Estimated by a model fitted to DFT

Mg on La's site next to Si on O's site in rhombohedral LaAlO3 (space group R-3c) was studied in surrogate HSE06 (remark: shallow levels aren't counted), where its transition level above valence band (+5/+3) equals 2.05 eV. The Mg–Sb complex (MgZn–SbZn) in monoclinic indium gallium zinc oxide (InGaZnO₄) (space group P2/m, #10) (alloy with ordered site occupancy) was studied in ML-predicted HSE06 (remark: shallow levels aren't counted), where its transition level above valence band (+3/+2) equals 2.04 eV. Within ML-HSE06, the Ti–Y complex (TiCa–YCa) in cubic calcium difluoride (CaF₂) (space group Fm3̄m, #225) is found to have a binding energy (positive if they attract) (Fermi level at mid-gap) of -0.19 eV. Within ML-HSE06, the F–N complex (F_O–Nᵢ) in m-zirconium oxide is found to have a binding energy (positive if they attract) (F_O(+1) + N_i(+1) → F_O–N_i(+2)) of -0.05 eV. The Mn–P complex (MnGa–PO) in monoclinic gallia was studied in ML-estimated HSE06, where its binding energy (positive if they attract) (Mn_Ga(-1) + P_O(-1) → Mn_Ga–P_O(-2)) equals -0.51 eV. Within ML-predicted HSE06, the Fe–Fe complex (FeAl–FeAl) in wurtzite aluminium nitride (remark: shallow levels aren't counted) is found to have a transition level above valence band (+1/0) of 0.33 eV. Within ML-predicted HSE06, the H–Na complex (Hᵢ–Naᵢ) in diamond cubic elemental silicon (space group Fd3̄m, #227) is found to have a binding energy (positive if they attract) (H_i(-1) + Na_i(+1) → H_i–Na_i(0)) of 1 eV. Within ML-HSE06, the La–W complex (La_W–Wᵢ) in 2H-tungsten(IV) selenide (remark: shallow levels aren't counted) is found to have a transition level above valence band (+1/0) of 0.46 eV. The Zn–C complex (Zn_Si–Cᵢ) in low quartz (silicon dioxide) was studied in estimated HSE06 (remark: shallow levels aren't counted), where its transition level above valence band (-2/-4) equals 6.97 eV. The F–P complex (FO–PSi) in zircon-type hafnium orthosilicate was studied in ML-predicted HSE06 (remark: shallow levels aren't counted), where its transition level above valence band (+2/0) equals 4.36 eV. Within ML-r2SCAN, In diffusing interstitially in tetragonal stannous oxide (SnO) (space group P4/nmm, #129) (tetragonal, 3+ charge state) is found to have a migration barrier of 0.79 eV. Within surrogate r2SCAN, W diffusing interstitially in cubic cadmium(II) telluride (CdTe) (space group F4̄3m, #216) (zinc-blende, 6+ charge state) is found to have a migration barrier of 1.77 eV. Y on In's site next to Zr on In's site in bixbyite In2O3 (space group Ia-3) was studied in ML-HSE06, where its binding energy (positive if they attract) (between neutral defects) equals 0.07 eV. The Re–Be complex (Re_Ga–Beᵢ) in hexagonal gallium(III) nitride was studied in ML-HSE06 (remark: shallow levels aren't counted), where its transition level above valence band (+4/+3) equals 0.62 eV. Within estimated HSE06, P on Zr's site next to Sn on Zr's site in ZrSiO4 (space group I41/amd) is found to have a binding energy (positive if they attract) (P_Zr(-1) + Sn_Zr(-2) → P_Zr–Sn_Zr(-3)) of 0.09 eV. Within surrogate HSE06, the Ca–Mn complex (CaHf–MnHf) in monoclinic hafnium dioxide (space group P2₁/c, #14) is found to have a binding energy (positive if they attract) (Ca_Hf(-2) + Mn_Hf(0) → Ca_Hf–Mn_Hf(-2)) of 0.31 eV. Within ML-HSE06, the vacancy–Ge complex (V_Si–Geᵢ) in zinc-blende Si₀.₅Ge₀.₅ (alloy with ordered site occupancy) is found to have a binding energy (positive if they attract) (v_Si(-2) + Ge_i(0) → v_Si–Ge_i(-2)) of 2.58 eV. The Li–C complex (Li_Mg–Cᵢ) in B1 magnesia was studied in surrogate HSE06, where its binding energy (positive if they attract) (Fermi level at the conduction band's bottom) equals -0.63 eV. Within ML-estimated r2SCAN, Co migration by the vacancy mechanism in SiC (space group P63mc) (4H, on Si's site, paired with a vacancy of Si, charge 0) is found to have a migration barrier of 4.02 eV. Within ML-HSE06, the Sc–Mn complex (Sc_Hf–Mnᵢ) in monoclinic ordered Hf₀.₅Zr₀.₅O₂ (space group Pc, #7) (alloy with ordered site occupancy) is found to have a binding energy (positive if they attract) (Sc_Hf(-1) + Mn_i(0) → Sc_Hf–Mn_i(-1)) of 0.23 eV. Ta on B's site next to interstitial Ni in BN (space group F-43m) was studied in surrogate HSE06, where its binding energy (positive if they attract) (Ta_B(+2) + Ni_i(0) → Ta_B–Ni_i(+2)) equals 0.88 eV. Within estimated HSE06, the Cl–vacancy complex (ClO–VO) in hexagonal lanthanum(III) oxide (space group P3̄m1, #164) (remark: shallow levels aren't counted) is found to have a transition level above valence band (+3/+2) of 3.77 eV. F on As's site next to N on As's site in zinc-blende GaAs (space group F-43m) was studied in ML-HSE06 (remark: shallow levels aren't counted), where its transition level above valence band (+1/0) equals 0.67 eV. The B–K complex (B_Ge–Kᵢ) in diamond-cubic germanium (space group Fd3̄m, #227) was studied in ML-predicted HSE06, where its binding energy (positive if they attract) (between neutral defects) equals 1.04 eV. Sb on C's site next to Te on C's site in C (space group Fd-3m) was studied in ML-HSE06, where its binding energy (positive if they attract) (Sb_C(+1) + Te_C(+2) → Sb_C–Te_C(+3)) equals -3.86 eV. Migration of the Mg_Ta–V_Ta pair in cubic tantalum monocarbide (TaC) (space group Fm3̄m, #225) (rock-salt) was studied in surrogate r2SCAN, where its migration barrier equals 4.65 eV. Within ML-HSE06, the Lu–Al complex (Lu_Al–Alᵢ) in theta-aluminium oxide (remark: shallow levels aren't counted) is found to have a transition level above valence band (+3/+2) of 4.49 eV. The In–Zn complex (InGa–ZnGa) in zinc-blende gallium(III) phosphide was studied in surrogate HSE06, where its binding energy (positive if they attract) (between neutral defects) equals 0.01 eV. Within surrogate HSE06, the K–P complex (KSi–PSi) in beta-trisilicon tetranitride is found to have a binding energy (positive if they attract) (between neutral defects) of 5.02 eV. Within ML-predicted HSE06, Y on Cu's site next to a vacancy of Cu in Cu2O (space group Pn-3m) is found to have a binding energy (positive if they attract) (between neutral defects) of 2.24 eV. The La–F complex (La_B–Fᵢ) in cubic boron monoarsenide was studied in ML-HSE06, where its binding energy (positive if they attract) (La_B(0) + F_i(+1) → La_B–F_i(+1)) equals 0.75 eV. Ca migration by the interstitial mechanism in AlAs (space group F-43m) (zinc-blende, charge +2) was studied in ML-r2SCAN, where its migration barrier equals 1.56 eV.